Estimated by a model fitted to DFT

estimated r2SCAN+rVV10 run on rhombohedral Ti8C5(01-12)/cubic ScSe(100) junction finished: work of separation = 1.4 J m-2
estimated r2SCAN+rVV10 run on Pnnm CuSe2(101) on I-42m Cu2CdSiTe4(001) (remark: this method failed a lab check: work of separation) finished: work of separation = 0.52 J m-2
estimated r2SCAN+rVV10 run on Immm RbO(001) on I4/mmm La2O2Te(103) finished: work of separation = 0.27 J m-2
estimated r2SCAN+rVV10 run on cubic LaCd(110)/fluorite-type HgF2(110) junction (remark: this method failed a lab check: work of separation) finished: work of separation = 6.1 J m-2
estimated r2SCAN+rVV10 run on monoclinic Ni3Sn4(20-1)/hexagonal PbI2(0001) junction (remark: this method failed a lab check: work of separation) finished: work of separation = 0.33 J m-2
estimated r2SCAN+rVV10 run on fcc Co(110)/orthorhombic Sr2SnS4(100) junction (remark: this method failed a lab check: work of separation) finished: work of separation = 1.46 J m-2
estimated r2SCAN+rVV10 run on L12 ThRh3(100)/defect chalcopyrite ZnIn2Se4(100) junction (remark: this method failed a lab check: work of separation) finished: work of separation = 2.6 J m-2
estimated r2SCAN+rVV10 run on Ir(001) on LaGaO3(120) (orthorhombic perovskite structure) (remark: this method failed a lab check: a work of adhesion's change between two substrates) finished: work of separation = 1.76 J m-2